Properties predicted by machine learning for real and hypothetical materials

amorphous GeO2-doped ZrO2 (8 mol% GeO2) by ML-r2SCAN+rVV10 (remark: a learned potential made the glass) -> material density 5.4 g/cm3
LaAlSb2 in P-4m2, La on Al's site, in the growth that favours it most by ML-r2SCAN+rVV10 with HSE06 band edges (remark: further charges may be stable) -> formation energy with the Fermi level at midgap 1.6 eV
Zr3O in R-3c, (11-23) surface by ML-PBEsol -> surface formation energy 1.9 J/m²
amorphous Pb45La36Hf12Si7 oxide by ML-r2SCAN with HSE06's shift (remark: a learned potential made the glass; this method failed a lab check) -> predicted Tauc gap 2.9 eV
ordered Hf0.5Ti0.5MoN(2-1-11) surface in P3, #143 by ML-r2SCAN+rVV10 -> surface formation energy 2.8 J/m²
MgSc3S4(111) surface in Pm-3m, #221 by ML-r2SCAN -> E_vac − E_F 3.5 eV
Ag0.5K0.5NbO3–Ca0.5Ba0.5ZrO3 heterointerface on a (001) BaTiO3 substrate by an ML model of a dielectric-dependent hybrid+SOC (remark: this method failed a lab check) -> conduction band offset E_c(Ba0.5Ca0.5ZrO3) − E_c(K0.5Ag0.5NbO3) 2.1 eV
BSb3N in P321 by ML-r2SCAN, quasi-harmonic to first order -> r²SCAN orientation-averaged coefficient of linear thermal expansion at 300 K 10 ppm/°C